crystal  symmetry  method  ε2^inter(1.5 eV)
Bi3P  Pnma  ML-DFT (r2SCAN)  42.7
La4Mg3Sb6Pt7Rh7  Pmma  ML-DFT (r2SCAN)  23.9
Y2AlIrB2N2  P-4m2  ML-DFT (r2SCAN)  12.4
Zr8Ta2Te2AsS  P1  ML-DFT (r2SCAN)  27.0
perovskite-type GdRh3B  -  ML-DFT (r2SCAN)  17.7
Sc2Ni9Sn  P4/mmm  ML-DFT (r2SCAN)  42.5
AgNi3Te8  C2/m  ML-DFT (r2SCAN)  31.1
In5HfAg4  P4/mmm  ML-DFT (r2SCAN)  32.3
Mg5MnZn8Cu2Sn  Pm  ML-DFT (r2SCAN)  42.7
Mn5Fe2S8  I4/mmm  ML-DFT (r2SCAN)  7.7
HfTiBeC  P-4  ML-DFT (r2SCAN)  19.1
Ba3Ag4Zn4  Immm  ML-DFT (r2SCAN)  19.7
Co5Pb3As  P63/mcm  ML-DFT (r2SCAN)  27.8
Ca2ZnAu  Amm2  ML-DFT (r2SCAN)  12.4
Co5Sn3Ti  P63/mcm  ML-DFT (r2SCAN)  26.3
Hf6RuZn2  P-62m  ML-DFT (r2SCAN)  21.5
Nb2N3Mo4  P-3m1  ML-DFT (r2SCAN)  29.8
Ca3La3RuTe2  P-62m  ML-DFT (r2SCAN)  14.8
CoGeMn2  P4/mmm  ML-DFT (r2SCAN)  20.0
CaMoRuP2  I-4m2  ML-DFT (r2SCAN)  16.8
Pt2In9  Pc  ML-DFT (r2SCAN)  46.4
PdAg2Zn4  P2/m  ML-DFT (r2SCAN)  16.8
HfNiRhAl  F-43m  ML-DFT (r2SCAN)  15.8
Y6Th9Sc5Ga5N5  I4/mmm  ML-DFT (r2SCAN)  27.0